Sc2NiO4 in C2/m, no. 12 was studied in ML-r²SCAN+U and HSE06, where its highest polar longitudinal frequency equals 751 cm-1.
Within ML-r2SCAN meta-GGA, ordered NiGe0.75Si0.25 in P21/m, no. 11 is found to have a sunlight absorbed by an opaque piece of 44 %.